Machine-learning estimates, not calculations

Ag(111) coating on Li2O(111) (antifluorite structure) by estimated r2SCAN+rVV10 (remark: this method failed a lab check: a work of adhesion's change between two substrates) -> interface separation energy 0.59 J/m^2
OsAl2(101) covered by Ni3P(101) by estimated r2SCAN+rVV10 (remark: this method failed a lab check: work of separation) -> work of separation per unit area 4.06 J/m^2
SrRuO3(100) covered by MgB2(0001) by estimated r2SCAN+rVV10 -> work of separation per unit area 3.19 J/m^2
YSi(001) covered by YRh2(100) by estimated r2SCAN+rVV10 -> work of separation per unit area 2.96 J/m^2
TiO2(110) (P42/mnm) covered by CuSe2(101) by estimated r2SCAN+rVV10 (remark: this method failed a lab check: work of separation) -> work of separation per unit area 0.25 J/m^2
P4mm BaTiO3(100) on I41/amd BaCu2O2(001) by estimated r2SCAN+rVV10 -> work of separation per unit area 2.57 J/m^2
Nd2O2S(0001) covered by Cu2HgSiSe4(010) by estimated r2SCAN+rVV10 -> work of separation per unit area 0.7 J/m^2
SrF2(111) covered by RbTbSe2(0001) by estimated r2SCAN+rVV10 -> work of separation per unit area 0.18 J/m^2